Source of all values: a machine-learned model estimating the named method's output, not calculations or measurements. Some random noise has been added.

What does ML-predicted hybrid DFT (HSE06) give for the E_bind (positive means attraction) for neutral defects of the F(Ge)–Sr(Ge) pair in zinc-blende SiGe (F4̄3m, ordered mixed crystal)? 2.9 eV.
For the binding energy (neutral pair from neutral constituents, energy released on pairing) of palladium in an interstitial position adjacent to sulfur in an interstitial position in diamond cubic Si (No. 227), ML-predicted hybrid DFT (HSE06) yields 0.6 eV.
Our ML-predicted hybrid DFT (HSE06) estimate of the binding energy E_b (neutral pair from neutral constituents, isolated defects minus complex) for a defect pair of an interstitial aluminum atom and an interstitial zirconium atom (Al_i–Zr_i) in Ge (germanium) is about 1.41 eV.
Note that the ML-predicted hybrid DFT (HSE06) pair binding energy (energy of the isolated neutral defects minus that of the neutral pair) for the S vacancy as a nearest neighbour of a single scandium adatom in 1L MoS2 is 3.34 eV.
Within the ML-predicted DFT (r2SCAN) approximation, the interfacial segregation energy for gold at an interstitial site at the interface of Si (001) with an overlayer of NiAs2 (relaxed from COD 9012572) (remark: an idealized interface) takes the value -2.2 eV.
The bulk-to-interface transfer energy (dopant energy at the best interface site minus that in the semiconductor) for the hydrogen interstitial placed at the Y5Ge3 (Mn5Si3 type)-on-Si (001) interface (remark: an idealized interface), according to ML-predicted DFT (r2SCAN), is -1.2 eV.
Result for B-terminated NbB2 (0001) (aluminium diboride type) coated with Os (0001), with 1/4 ML of carbon at the boundary (remark: not checked against measurements), ML-predicted DFT (r2SCAN) level, work of separation (relaxed, with the impurity staying on whichever surface gives the lower energy): 2.70 J/m2.
Result for O on C's site next to vanadium on C's site in C (Fd-3m), ML-predicted hybrid DFT (HSE06) level, binding energy (positive if they attract) (between neutral defects): 4.3 eV.
The ML-predicted r2SCAN+rVV10 functional places the interfacial work of separation (both surfaces relaxed, impurity retained by the one that binds it more strongly) for the Ga (010)-on-SiC (11-20) (4H structure) interface carrying 1.1e15 nitrogen atoms per square centimetre (remark: this method failed its lab check) at 2.6 J/m2.
